| compound | space group | system | functional | dissolution energy from the elemental solute [eV] |
|---|---|---|---|---|
| Pt | P63/mmc | dilute Y solute | ML-DFT-r2SCAN | -3.7 |
| Pd | No. 141 | isolated Co solute atom | ML-DFT-r2SCAN | -0.2 |